Crystal	Space group	System	Method	Remark	Formation energy with Fermi level in mid gap [eV]
Tl2HfSe3	P21/m	As on Se's site, in the growth that favours it most	ML-r2SCAN+rVV10 with HSE06 band edges	further charges may be stable	0.12
La₄Si₂O₇Se₃	I4₁/amd	promethium at the lanthanum position, defect formation energy minimized over growth conditions	ML-r2SCAN with HSE06 band edges	further charges may be stable	0.05
IrP₂	P2₁/c	oxygen at the phosphorus position, defect formation energy minimized over growth conditions	ML-r2SCAN with HSE06 band edges	further charges may be stable	1.74
AgGaS₂	I4̄2d	sulfur-site vacancy, defect formation energy minimized over growth conditions	ML-r2SCAN+rVV10 with HSE06 band edges	further charges may be stable	1.63
ZnP₂S₆	C2/c	magnesium at the zinc position, defect formation energy minimized over growth conditions	ML-r2SCAN with HSE06 band edges	further charges may be stable	0.15
K2MgBe2Se4	Pmc21	F on Se's site, in the growth that favours it most	ML-r2SCAN with HSE06 band edges	further charges may be stable	1.05
Cd₂TiTe₄	I4̄	cadmium-on-titanium antisite defect, defect formation energy minimized over growth conditions	ML-r2SCAN+rVV10 with HSE06 band edges	further charges may be stable	0.96
Sr₃P₂Se₈	P2₁/c	strontium interstitial, defect formation energy minimized over growth conditions	ML-r2SCAN+rVV10 with HSE06 band edges	further charges may be stable	2.82